Values estimated by a neural network for known or invented materials (not simulated directly)

| Compound | Symmetry | Case | Method | Remark | Result |
|---|---|---|---|---|---|
| MoMnF$_6$ | No. 12 | - | ML-r2SCAN+U+rVV10 | - | hole effective mass 5.8 m_0 |
| NpH2 | Pmm2 | - | ML-r2SCAN | - | bare plasma frequency ω$_{pl}$ 1.69 eV |
| GaP0.5625Sb0.4375/Al0.375Ga0.625As on GaAs(001) | - | - | ML-HSE06+SOC | this method failed a lab check | barrier height for electrons going from GaP$_{0.5625}$Sb$_{0.4375}$ to Al$_{0.375}$Ga$_{0.625}$As -0.07 eV |
| film of Re(0001) on Y$_2$Si$_2$O$_7$(110) | - | - | ML-r2SCAN+rVV10 with HSE06 band edges | - | φ$_{Bn}$ 2.33 eV |
| Rb3SmV2S8 | P21 | - | ML-r2SCAN and r2SCAN+rVV10 | - | total (electronic + ionic) dielectric constant 9.6 |
| NiBe$_2$SrBa$_2$Ge$_3$ | No. 123 | - | ML-r2SCAN | - | shear modulus G 25.5 GPa |
| Sc$_8$CTe$_3$Se$_3$ | No. 166 | neutral $\mathrm{V_{C}}$ center, C-rich chemical potentials | ML-r2SCAN | - | E$_{form}$ 2.55 eV |
| Fr2ZrI4F2 | C2/m | - | ML-r2SCAN+rVV10 | - | formation enthalpy -2.18 eV atom⁻¹ |
| C13H12O4 | P21 | - | ML-r2SCAN+rVV10 | - | isotropic average of the lattice thermal conductivity tensor at 300 K without isotopic disorder (phonon Boltzmann equation, r2SCAN meta-GGA) 1.37 W m-1 K-1 |
| Pb$_2$IF$_3$(010) | No. 63 | from the bulk band edges | ML-r2SCAN | - | ionization potential (IP) 6.71 eV |
| SnSr$_3$O$_5$ | No. 130 | - | ML-r2SCAN | - | high-frequency relative permittivity 3.45 |
| Ga$_2$Mg$_3$Sr$_2$ | No. 12 | - | ML-r2SCAN | - | compression modulus 33.9 GPa |
| melt-quenched amorphous Sn$_{28}$Nb$_{16}$Ge$_{20}$Sb$_{36}$ | - | - | ML-r2SCAN | a learned potential made the glass | ε(0) 30.1 |
| Ga$_5$Ir$_6$Hf | No. 71 | - | ML-r2SCAN+rVV10 | - | compression modulus 246 GPa |
| HgTl$_2$GeS$_4$(100) | No. 121 | - | ML-r2SCAN | - | specific surface energy 0.17 J m⁻² |
| MgCN2 | P63/mmc | Li on Mg's site | ML-HSE06 | further charges may be stable | acceptor level (0/-) above E$_v$ 0.35 eV |
| PbBr$_2$(001)/Y$_2$Ti$_2$O$_7$(100) | - | - | ML-r2SCAN+rVV10 | this method failed a lab check | work of separation 0.67 J m⁻² |
| AlSb(110) contacted by GdSi$_2$ | - | - | ML-r2SCAN with HSE06 band edges | this method failed a lab check; 4f levels left out | φ$_{Bn}$ 0.95 eV |
| monolayer GeS on a CuZn(110) electrode | - | - | ML-r2SCAN+rVV10 | - | work of separation without relaxation 0.93 J m⁻² |
| BiW/amorphous SiO$_2$ gate stack | - | - | ML-r2SCAN | a learned potential made the glass | ideal work of separation with unrelaxed surfaces 0.06 J m⁻² |
| Li3NbTe2S2 | Imma | - | ML-r2SCAN+rVV10 | - | shear modulus G 10.8 GPa |
| InZn$_3$PTe$_3$ | No. 160 | - | ML-r2SCANh | without LO-TO splitting | maximum zone-center phonon frequency (no LO-TO splitting) 322 cm^-1 |
| Y8In7SnS8 | Pmc21 | - | ML-PBEsol | - | estimated band-gap energy 0.00 eV |
| LiPb(01-12)/Sr(0001) | - | - | ML-r2SCAN+rVV10 | this method failed a lab check | work of separation 1.20 J m⁻² |
| Cu$_2$Ag$_2$AsO$_6$(11-3) | No. 12 | - | ML-r2SCAN | - | WF 5.81 eV |
| Ag$_3$SbSe$_2$S$_2$ | No. 5 | $\mathrm{Sr_{Ag}}$ center | ML-r2SCAN+rVV10 with HSE06 band edges | further charges may be stable | donor level (+/0) above E$_v$ 1.05 eV |
| Mn2Ga3AgS2O6 | C2/m | - | ML-r2SCANh | - | estimated band-gap energy 1.77 eV |
| Sc$_5$Zn$_6$N$_9$ | No. 164 | - | ML-HSE06, on the structure from r2SCAN | - | optical dielectric constant ε$_∞$ calculated with HSE06 7.43 |
| P63/mmc Ti3Al(0001) on I-42d AgAlS2(110) | - | - | ML-r2SCAN+rVV10 with HSE06 band edges | this method failed a lab check | φ$_{Bn}$ 0.78 eV |
| Al alloyed with Sn (T = 850 K) | - | - | ML-r2SCAN | - | grain-boundary segregation free energy ΔG$_{seg}$ -0.65 eV |
| melt-quenched amorphous In$_6$Si$_9$Sb$_{17}$Se$_{68}$ | - | - | ML-r2SCAN | a learned potential made the glass | ε(0) 15.7 |
| ReTa$_2$B$_2$(111) | No. 127 | - | ML-PBEsol | - | specific surface energy 3.62 J m⁻² |